# Neural-network predictions for real and hypothetical materials (not calculations)

ML-r²SCAN with HSE06 band edges predicts that the Cr_Ga defect in InGa₃P₄ (space group I4̄2m) (Δμ at the growth limit of lowest defect ΔHf) (remark: further charges may be stable) has a formation energy with Fermi level at valence band top (charge -1) of 2.48 eV. ML-r²SCAN+rVV10 with HSE06 band edges gives the N_Sb defect in AlSb (space group P6₃mc) (Δμ at the growth limit of lowest defect ΔHf) (remark: further charges may be stable) a formation energy with Fermi level at valence band top (charge -1) of 4.23 eV. ML-r²SCAN+rVV10 with HSE06 band edges predicts that Pb on Tl's site in Tl2TeO3 (space group P21/c) (in the growth that favours it most) (remark: further charges may be stable) has a formation energy with Fermi level at valence band top (charge -1) of 3.89 eV. ML-r²SCAN+rVV10 with HSE06 band edges gives the Hᵢ defect in W₂SeS₃ (space group Pm) (Δμ at the growth limit of lowest defect ΔHf) (remark: further charges may be stable) a formation energy with Fermi level at valence band top (charge -1) of 3.57 eV. ML-r²SCAN+rVV10 with HSE06 band edges gives the Hᵢ defect in Zn₂HgSe₃ (space group Cc) (Δμ at the growth limit of lowest defect ΔHf) (remark: further charges may be stable) a formation energy with Fermi level at valence band top (charge -1) of 3.53 eV. ML-r²SCAN with HSE06 band edges predicts that the Er_La defect in Ti₃La₂O₉ (space group R32) (Δμ at the growth limit of lowest defect ΔHf) (remark: further charges may be stable) has a formation energy with Fermi level at valence band top (charge -1) of 4.89 eV. ML-r²SCAN+rVV10 with HSE06 band edges gives the Cl_S defect in HfP₂S₆ (space group Fdd2) (Δμ at the growth limit of lowest defect ΔHf) (remark: further charges may be stable) a formation energy with Fermi level at valence band top (charge -1) of 3.02 eV. ML-r²SCAN with HSE06 band edges gives the C_O defect in Y₂OS₂ (space group P2₁/c) (Δμ at the growth limit of lowest defect ΔHf) (remark: further charges may be stable) a formation energy with Fermi level at valence band top (charge -1) of 5.32 eV.